Estimates, from a fitted model

For each compound: ML-estimated volume per atom [Å³/atom]; ML-estimated Young's modulus [GPa]
As<sub>3</sub>Ga<sub>2</sub>H<sub>3</sub>O<sub>9</sub>: 12.41 56
NbAg<sub>3</sub>Se<sub>4</sub>: 27.5 29.0
FeBiS2Cl: 21.7 56
KH5C5NOF3: 10.97 15.7
ZnLiKSi<sub>4</sub>O<sub>10</sub>: 13.28 80
GaCs<sub>2</sub>As<sub>2</sub>: 36.1 22.0
SrNa<sub>2</sub>SiO<sub>4</sub>: 13.38 95
Mg<sub>3</sub>Ni<sub>2</sub>V: 15.98 113